According to ML-PBEsol + spin-orbit coupling, Cu3Re9Rh3Zn13 in Cm, No. 8 has a bulk resistivity at room temperature of 52 micro-ohm cm.

At the ML-r2SCAN+rVV10 with HSE06 band edges level, the Fm-3m Ni(110)/Pm-3m BaZrO3(110) interface, coincidence cell 2 (remark: this method failed a lab check) shows an electron barrier height of 1.12 eV.

According to ML-DFT-r2SCAN, a-HfO2 covered by Ca3Ta (remark: a learned potential made the glass) has a work of separation with slabs frozen at the interface geometry of 2.95 J/m2.

According to ML-r2SCAN+D4, GeS2 in P63/mmc (temperature: 300) has an isotropic average of the lattice thermal conductivity tensor at 300 K without isotopic disorder (phonon Boltzmann equation, r2SCAN meta-GGA) of 10.5 W m⁻¹ K⁻¹.

According to ML-r2SCAN with HSE06 band edges, a N-for-O substitution in O2Ti in Pca2_1, No. 29 (optimal growth conditions for forming the defect) (remark: further charges may be stable) has a midgap formation energy of 2.28 eV.

According to ML-r2SCAN+D3, amorphous Ge–Si–Se–S (15 at.% Ge, 31 at.% Si, 27 at.% Se and 27 at.% S) (remark: a learned potential made the glass) has an estimated band gap excluding tail states of 2.00 eV.

According to ML-DFT-r2SCAN, Te2YZr(0001) in P-3m1, No. 164 has a surface formation energy of 0.67 J/m2.

At the ML-DFT-r2SCAN level, the (103) surface of Ga3Pd4Sb4 in Immm shows a work function of 4.49 eV.

According to ML-r2SCAN+rVV10 with HSE06 band edges, a R3m InSe(0001)/P-3m1 Ag2BaS2(0001) junction has a hole barrier from InSe into Ag2BaS2 of -0.52 eV.

At the ML-DFT-r2SCAN level, PdTmZn in P-62m, No. 189 shows a Drude plasma frequency of 3.97 eV.

At the ML-DFT-r2SCAN level, AlAs2O12PSc2 in P-3m1, No. 164 shows a r2SCAN high-frequency relative permittivity of 3.54.

At the ML-DFT-HSE06 level, Sc11InGa12N24 in Pm shows an estimated Eg of 3.41 eV.

According to ML-DFT-HSE06, amorphous Ga–As–Te–Se (8 at.% Ga, 21 at.% As, 64 at.% Te and 7 at.% Se) (remark: a learned potential made the glass) has an estimated band gap excluding tail states of 1.32 eV.

According to ML-r2SCANh, a neutral O vacancy defect in C15H14FeO4 in Cc, No. 9 (O-rich) has an E_f of 3.77 eV.

At the ML-DFT-r2SCAN level, Ba4LuSbO8 in Cmmm shows an estimated Eg of 3.60 eV.

At the ML-r2SCAN with HSE06 band edges level, β-Ga2O3(100) with a V3Ge overlayer (remark: this method failed a lab check) shows an electron barrier height of 0.28 eV.

At the ML-DFT-r2SCAN level, CoGeNi in P4/nmm, No. 129 shows a B0 of 175 GPa.

According to ML-DFT-r2SCAN, Cu5IrSr in P4/mmm, No. 123 has a B0 of 101 GPa.

At the ML-DFT-r2SCAN level, the a-SiO2/a-HfO2 heterostructure with a ternary oxide interlayer of 50 cation% Yb and 50 cation% Zr at a cation sheet density of 3.6×10¹⁴ cm⁻² (remark: a learned potential made the glass; this method failed a lab check; the HfO2 is largely crystalline) shows a threshold voltage shift of -0.148 V.

At the ML-r2SCAN+rVV10 level, F-43m ZnSe(110) on I-43d Sc4C3(100) (remark: this method failed a lab check) shows a work of separation of 1.62 J/m2.

At the ML-DFT-r2SCAN level, ordered Mg0.5Zn0.5As2(101) in F222, No. 22 shows an ionisation energy of 4.87 eV.

At the ML-r2SCAN+rVV10 level, CdB2Se4 in R3 shows a rigidity modulus of 22.5 GPa.

At the ML-r2SCAN+rVV10 with HSE06 band edges level, P42/mnm RuO2(100) on Cmcm InI(001) (remark: this method failed a lab check) shows an electron barrier height of 1.25 eV.

According to ML-r2SCAN+rVV10, the Al(111)–1L-HfS2 interface has an unrelaxed interfacial cleavage energy of 0.51 J/m2.

According to ML-r2SCAN with HSE06 band edges, diamond(100) with an Au5Sn overlayer (remark: this method failed a lab check) has an electron barrier height of 4.43 eV.

At the ML-DFT-HSE06 level, Sr2LaTi3O9 in P-3c1 shows an estimated Eg of 0.00 eV.

According to ML-DFT-r2SCAN, CaGa6N4 in P6/mmm, No. 191 has a Drude plasma frequency of 3.56 eV.

According to ML-r2SCAN+rVV10 on a learned potential's paths, Tb vacancy (Vac_Tb) diffusion in As3SeTb4 in R-3m, No. 166 (path: the easiest) has a barrier height for migration of 2.78 eV.

At the ML-r2SCAN+rVV10 level, amorphous Sn40Ga36Si24 oxide (remark: a learned potential made the glass) shows a material density of 5.05 g/cm³.

According to ML-r2SCAN+rVV10, ordered ZrTe0.5S1.5 in C2/m, No. 12 (remark: without LO-TO splitting) has a highest-frequency Γ mode without LO–TO splitting of 325 cm⁻¹.

According to ML-DFT-HSE06, a neutral O vacancy in TaO(PO4) in P4/n (O-rich) has an E_f of 4.61 eV.

According to ML-DFT-HSE06, ordered In2Al2Sn0.5Si0.5Te4 in P-4, No. 81 has an estimated Eg of 1.54 eV.